Estimated by a model fitted to DFT

According to estimated HSE06, a nearest-neighbor pair of Ni at a Hf site and substitutional La on the Hf sublattice in monoclinic HfO2 (P21/c) has a complex binding energy, La_Hf(+1) + Ni_Hf(+1) → La_Hf–Ni_Hf(+2) of 0.82 eV.

At the ML-predicted HSE06 level, the Sn_Al-Mn_i complex in α-Al2O3 shows a pair binding energy at total charge 0 of 1.34 eV.

According to surrogate HSE06, the O-on-P substitution adjacent to As substituting for P in zinc-blende InP has a binding energy at E_F = mid-gap of 0.12 eV.

According to estimated HSE06, Zr on In's site next to interstitial Co in bixbyite In2O3 has a fixed-charge binding energy (q = +2) of -0.41 eV.

At the ML-estimated HSE06 level, the Mo_Y-Ta_Y complex in cubic Y2O3 (Ia-3) shows a complex binding energy for total charge -2 of 0.93 eV.

At the estimated HSE06 level, As on C's site next to Mg on Si's site in 4H-SiC shows a binding energy (positive if they attract) (As_C(+1) + Mg_Si(+1) → As_C–Mg_Si(+2)) of 0.41 eV.

According to surrogate HSE06, the Fe interstitial and the Pd-on-Si substitution on neighbouring sites in silicon has a binding energy (positive if they attract) (between neutral defects) of 0.98 eV.

According to ML-predicted HSE06, a complex of Ge in place of one Si atom and interstitial C in α-quartz SiO2 has a binding energy in the neutral charge state of 0.55 eV.

According to ML-estimated HSE06, substitutional S on the N site immediately neighbouring the Cu_Ga substitutional defect in wurtzite GaN (P63mc) has a binding energy (positive if they attract) (Cu_Ga(0) + S_N(+1) → Cu_Ga–S_N(+1)) of 0.54 eV.

According to ML-estimated HSE06, interstitial Cl next to interstitial H in wurtzite AlN has a reaction energy gain for Cl_i(-1) + H_i(-1) → Cl_i–H_i(-2) of -0.03 eV.

At the ML-estimated HSE06 level, Mg occupying one Ge site and W on the Si sublattice on neighbouring sites in zinc-blende SiGe (an ordered alloy) shows a stabilization energy of the pair in Mg_Ge(-2) + W_Si(+1) → Mg_Ge–W_Si(-1) of 1.28 eV.

At the ML-HSE06 level, Ta in place of one Al atom next to W at a La site in rhombohedral LaAlO3 shows a binding energy (attraction positive) for Ta_Al(0) + W_La(-1) → Ta_Al–W_La(-1) of 1.48 eV.

At the surrogate HSE06 level, interstitial Ga next to interstitial O in β-Ga2O3 (C2/m) shows a binding energy with the Fermi level at the host's own trapped hole's level of -0.76 eV.

According to ML-HSE06, the Cu_Ga-Hf_Ga pair in zinc-blende GaAs has a complex binding energy for total charge -1 of 0.64 eV.

At the surrogate HSE06 level, the Mo_Ge-Cu_i complex in rutile GeO2 shows an energy released by the reaction Mo_Ge(+2) + Cu_i(+2) → Mo_Ge–Cu_i(+4) of -1.31 eV.

At the ML-HSE06 level, P occupying one Ge site with substitutional Te on the Ge site as its nearest neighbour in alpha-Ge shows a binding energy (attraction positive) for P_Ge(+1) + Te_Ge(+2) + e⁻ → P_Ge–Te_Ge(+2) of -0.26 eV.